These calculated values have been blurred a little, so none is exact.

Evaluating the energy relative to the main interface site (in place of Si, in the first atomic layer of Si) for Te_Si at the GaP/Si(001) heterointerface (impurity sheet density 1.69×10¹⁴ cm⁻²) with approximate HSE gives 0.07 eV.
When the interface of BaxPb1−xZrO3 (x = 0.5) with SrSnO3 (substrate: BaSnO3(001)) is treated with approximate dielectric-dependent hybrid+SOC, the hole barrier from the first layer into the second is about 1.3 eV.
The entry for a MoxW1−xS2 (x = 0.5)/PtTeSe heterobilayer (remark: this method failed a lab check: barrier for holes) records the approximate r2SCAN+rVV10 with HSE06 band edges hole barrier from the lower sheet into the upper as about 0.53 eV.
For AuSn (0001) on top of VTc (111), the work of separation at the approximate r2SCAN+rVV10 level of theory is about 4.9 J/m².
For SrP (10-10)/Ge3N4 (10-10), the conduction offset (film less substrate) expected from approximate r2SCAN+rVV10 with HSE06 band edges is about -0.5 eV.
Approximate HSE puts the metastable transition level above valence band (-1/-2) for the Sr–Sr complex (Sr_Zr–Sr_Zr) in monoclinic zirconium(IV) oxide (remark: the host may rearrange around Sr_Zr–Sr_Zr(-2)) at 1.2 eV.
For reference, the approximate r²SCAN binding energy (positive if they attract) (Mg_Al(-1) + Ti_Al(+1) → Mg_Al–Ti_Al(0)) for the Ti–Mg complex (Ti_Al–Mg_Al) in corundum (aluminum(III) oxide) is about 0.85 eV.
This section concerns As on Si's site next to S on Si's site in diamond cubic Si (Fd-3m), whose binding energy (positive if they attract) (between neutral defects) in approximate HSE is 1.42 eV.
Entry for trigonal GeO2 (10-10)/MoSe2 (0001): approximate r2SCAN+rVV10 with HSE06 band edges valence offset (film less substrate) = about -3.94 eV.
Evaluating the valence offset (film less substrate) for I-42d AgInS2(101) on Fm-3m Mg2Si(110) with approximate r2SCAN+rVV10 with HSE06 band edges gives -1.71 eV.
According to approximate r²SCAN, the binding energy (positive if they attract) (Si_Zr(0) + Ta_Zr(+1) → Si_Zr–Ta_Zr(+1)) for the Ta–Si complex (Ta_Zr–Si_Zr) in baddeleyite (zirconium(IV) oxide) equals about 0.64 eV.
Q: What is the approximate HSE binding energy (positive if they attract) (Fermi level at the host's own trapped hole's level) for Ba on Hf's site next to Sc on Hf's site in monoclinic HfO2 (P21/c) (remark: the host may rearrange around Ba_Hf–Sc_Hf(0); the host may rearrange around Ba_Hf(+1); a lower state of Ba_Hf(+1) may be missing; the host may rearrange around Sc_Hf(+1))? A: 0.73 eV.
Result for F-43m DyNiSb(110) on Fddd BaAu2P4(001) (remark: 4f levels left out), approximate r2SCAN+rVV10 with HSE06 band edges level, conduction offset (film less substrate): about -0.89 eV.
In approximate r2SCAN (VASP, on a learned potential's structure, cutoff ev: 450, mesh ang: 32, semicore: True), the segregation energy per defect associated with a (11-22) grain boundary in Ru with interstitial C at site 3 is -0.28 eV.
